Calculated results with some random noise added

wurtzite gallium(III) nitride, Ta diffusing interstitially, triply positive
functional: approximate r²SCAN
remark: In r2SCAN a form with the displaced host atom further from the guest, or the host further rearranged, lies up to 0.2 eV below the lowest compact form
migration energy barrier E$_m$ parallel to the (0 0 1) plane: 1.39 eV

zincblende zinc(II) sulfide, Be–vacancy pair moving on the Zn sublattice, doubly negative
functional: approximate HSE
3D migration barrier: 1.51 eV

monoclinic hafnium dioxide in P2$_1$/c, C-La pair (C$_{\mathrm{O}}$–La$_{\mathrm{Hf}}$)
functional: approximate HSE
binding energy for neutral pair from neutral constituents (positive = bound): 3.44 eV

zircon-type hafnium orthosilicate, F diffusing interstitially, singly positive
functional: approximate HSE
migration barrier height along [1 0 0]: 2.52 eV

rhombohedral lanthanum aluminum oxide, N-N pair (N$_{\mathrm{O}}$–N$_{\mathrm{O}}$)
functional: approximate HSE
binding energy for N$_{\mathrm{O}}$[0] + N$_{\mathrm{O}}$[+1] → (N$_{\mathrm{O}}$–N$_{\mathrm{O}}$)[+1] (positive = bound): 1.94 eV

w-aluminum nitride, H-H pair (H$_{\mathrm{i}}$–H$_{\mathrm{i}}$)
functional: approximate HSE
binding energy for H$_{\mathrm{i}}$[-1] + H$_{\mathrm{i}}$[-1] → (H$_{\mathrm{i}}$–H$_{\mathrm{i}}$)[-2] (positive = bound): -0.22 eV

alpha-quartz silicon dioxide, Zr-O pair (Zr$_{\mathrm{Si}}$–O$_{\mathrm{i}}$)
functional: approximate HSE
binding energy for neutral pair from neutral constituents (positive = bound): 0.19 eV

diamond cubic silicon, Ge-Ni pair (Ge$_{\mathrm{Si}}$–Ni$_{\mathrm{i}}$)
functional: approximate HSE
remark: Ge_Si–Ni_i(+1) is lower with its parts further apart; Ge_Si–Ni_i(0) is lower with its parts further apart
(0/+1) thermodynamic transition level above the valence band edge: -0.19 eV